formula, symmetry, case, method, remark, result
Zn4OsBa5(01-18) surface, "R-3m, no. 166", -, ML-r2SCAN, -, E_vac − E_F 2.36 eV
Zr4ScN5, "I4/m, no. 87", "migration of the nitrogen interstitial, path: the easiest", ML-r²SCAN on a learned potential's paths, -, diffusion barrier 1.37 eV
CdSTe (Te fraction 0.25)–ZnTe heterointerface (substrate: InP(001)), -, -, ML-HSE06 + spin-orbit coupling, this method failed a lab check, VBM of CdS0.75Te0.25 relative to ZnTe -0.76 eV
IrSF, P42mc, -, ML-r2SCAN, -, B_0 116 GPa
Zr5Pt2Pb, Cmcm, -, ML-r2SCAN, -, predicted band gap 0.00 eV
MnNbTi(100) surface, "Cmcm, no. 63", -, ML-r2SCAN, -, E_vac − E_F 4.05 eV
amorphous Sr0.9Si0.1O1.33N0.15 on GaN, -, -, ML-r²SCAN with hybrid band edges, a learned potential made the glass; this method failed a lab check, electron injection barrier 1.16 eV
"glassy Sn–Ge–Ga–O (24.8 at.% Sn, 5.4 at.% Ge, 3.7 at.% Ga and 66 at.% O)", -, -, ML-r²SCAN+rVV10, a learned potential made the glass, mass density ρ_m 6.14 g/cm³
Zn4Cr2Sc, "P4/n, no. 85", -, ML-r2SCAN, -, predicted band gap 0.00 eV
interface between CuAu(101) and NaTaO3(001) (orthorhombic perovskite structure), -, -, ML-r²SCAN+rVV10 with HSE06 band edges, -, n-type Schottky barrier height 0.45 eV
largely disordered Zr on amorphous ZrO2, -, -, ML-r2SCAN, a learned potential made the glass, ideal work of separation with unrelaxed surfaces 4.52 J/m^2
C18H12CuIN6S2, "P-1, no. 2", -, ML-r²SCAN+rVV10, -, predicted band gap 1.20 eV
P6/mmm CoSn(20-21) on F-43m SiC(100), -, -, ML-r²SCAN+rVV10, this method failed a lab check, ideal work of separation 3.89 J/m^2
InP/In0.3125Ga0.6875As on In0.25Ga0.75As(001), -, -, ML-HSE06 + spin-orbit coupling, this method failed a lab check, VBM of InP relative to In0.3125Ga0.6875As -0.39 eV
HgTlSiTe3, "Cmce, no. 64", at 300 K, ML-r²SCAN+rVV10, -, isotopically pure κ_ph 0.34 W/m-K
Au2LuCsSb2(0001) surface, "P6_3/mmc, no. 194", -, ML-r2SCAN, -, E_vac − E_F 1.34 eV